# Machine-learning estimates for known or invented materials (not calculations)

Calculations on Pt on As's site in Hf2RhIrAs2 (Pm) with ML-r2SCAN with HSE06 band edges (remark: further charges may be stable) yield an ε(-1/0) − E_v of 0.2 eV.
With ML-r2SCAN+rVV10 with HSE06 band edges, we obtain for N substituting for S in monoclinic Ac2Sb4Se6S7 (P2_1/c) (remark: further charges may be stable) an ε(-1/0) − E_v of 0.4 eV.
Calculations on F on O's site in CaY2ZrO6 (R3) with ML-HSE06 (remark: further charges may be stable) yield an ε(-1/0) − E_v of 5.8 eV.
Calculations on N substituting for S in monoclinic Al2Ag2SeS3 (C2) with ML-r2SCAN+rVV10 with HSE06 band edges (remark: further charges may be stable) yield an ε(-1/0) − E_v of 0.7 eV.
Calculations on a B self-interstitial in trigonal CaB4Te7 (P-3c1) with ML-r2SCAN with HSE06 band edges (remark: further charges may be stable) yield an ε(-1/0) − E_v of 1.1 eV.
Calculations on vanadium substituting for Ni in mückeite (BiNiCuS3) with ML-HSE06 (remark: further charges may be stable) yield an ε(-1/0) − E_v of 1.2 eV.
Calculations on N on O's site in C16H16O5S (P-1) with ML-HSE06 (remark: further charges may be stable) yield an ε(-1/0) − E_v of 2.7 eV.
With ML-r2SCAN with HSE06 band edges, we obtain for a vacant Ge site in orthorhombic Hg2Hf2CaGe2S8 (I222) (remark: further charges may be stable) an ε(-1/0) − E_v of 0.2 eV.
With ML-HSE06, we obtain for Li substituting for Sr in rhombohedral SrCN2 (R-3m) (remark: further charges may be stable) an ε(-1/0) − E_v of 0.6 eV.
With ML-r2SCAN with HSE06 band edges, we obtain for Cl substituting for O in orthorhombic Mo3Al2O12 (remark: further charges may be stable) an ε(-1/0) − E_v of 5.3 eV.
Calculations on N substituting for In in cubic indium aluminum phosphide In7AlP8 (F-43m) with ML-HSE06 (remark: further charges may be stable) yield an ε(-1/0) − E_v of 1.5 eV.
Calculations on Ga substituting for Ti in orthorhombic potassium titanium oxide K2TiO3 (Cmcm) with ML-HSE06 (remark: further charges may be stable) yield an ε(-1/0) − E_v of 1.4 eV.
Calculations on Si on N's site in MgSiN2 (I-42d) with ML-r2SCAN with HSE06 band edges (remark: further charges may be stable) yield an ε(-1/0) − E_v of 3.2 eV.
With ML-r2SCAN with HSE06 band edges, we obtain for Al on Si's site in SiP2O7 (P63/m) (remark: further charges may be stable) an ε(-1/0) − E_v of 2.0 eV.
With ML-HSE06, we obtain for Li on Mg's site in CaMg2Bi2 (P-3m1) (remark: further charges may be stable) an ε(-1/0) − E_v of 0.0 eV.
With ML-r2SCAN+rVV10 with HSE06 band edges, we obtain for Li substituting for Zn in orthorhombic barium zinc antimonide Ba2ZnSb2 (Ibam) (remark: further charges may be stable) an ε(-1/0) − E_v of 0.0 eV.
Calculations on Mg substituting for Al in cubic indium aluminum phosphide In3AlP4 (P-43m) with ML-r2SCAN with HSE06 band edges (remark: further charges may be stable) yield an ε(-1/0) − E_v of 0.1 eV.
Calculations on B on Si's site in SiO2 (I-42d) with ML-r2SCAN with HSE06 band edges (remark: further charges may be stable) yield an ε(-1/0) − E_v of 3.2 eV.
With ML-r2SCAN with HSE06 band edges, we obtain for Mg substituting for Y in monoclinic Y2Si2O7 (P2_1/c) (remark: further charges may be stable) an ε(-1/0) − E_v of 1.7 eV.
Calculations on a vacant Ag site in orthorhombic MgAg2SiS4 (Pmn2_1) with ML-r2SCAN with HSE06 band edges (remark: further charges may be stable) yield an ε(-1/0) − E_v of 0.2 eV.
Calculations on W on Sb's site in CdGa4Sb4Se (R3m) with ML-HSE06 (remark: further charges may be stable) yield an ε(-1/0) − E_v of 0.2 eV.
With ML-r2SCAN with HSE06 band edges, we obtain for an Ag-on-Al antisite defect in rhombohedral silver aluminum oxide AgAlO2 (R-3m) (remark: further charges may be stable) an ε(-1/0) − E_v of 1.8 eV.
Calculations on H at an interstitial site in monoclinic Cu2SiTe3 (Cc) with ML-r2SCAN+rVV10 with HSE06 band edges (remark: further charges may be stable) yield an ε(-1/0) − E_v of 0.1 eV.
With ML-r2SCAN with HSE06 band edges, we obtain for a Br self-interstitial in trigonal SrOHBr (P-31m) (remark: further charges may be stable) an ε(-1/0) − E_v of 2.2 eV.